Estimates for ideal, clean interfaces

crystal, functional, ideal work of separation (W_sep) [J m-2]
rhombohedral B13C2(01-12) on top of L12 ThRh3(111), ML-predicted r²SCAN+rVV10, 4.39
hexagonal Hf(10-10) on top of hexagonal V2AlC(10-10), ML-predicted r²SCAN+rVV10, 3.53
Pnma NdBO3(011) on P63/mmc Zr2N2S(0001), ML-predicted r²SCAN+rVV10, 1.03
rock-salt NaI(110) on top of perovskite GdScO3(001), ML-predicted r²SCAN+rVV10, 0.51